Machine-learning estimates, not calculations

With ML-estimated r2SCAN, we obtain for W(Si) diffusing via V(Si) in charge state +2 in SiC (4H) a long-range migration barrier of 5.31 eV.